Rough figures, taken from calculations and perturbed at random

approximate HSE06 run on o-hafnia in Pca2_1, nitrogen–silicon defect pair (N_O–Si_Hf) (remark: N_O–Si_Hf(+5) has rearranged away from the named sites; N_O–Si_Hf(+5) may not be converged; N_O–Si_Hf(+4) has rearranged away from the named sites) finished: (5+/4+) defect level above the top of the valence band = 1.31 eV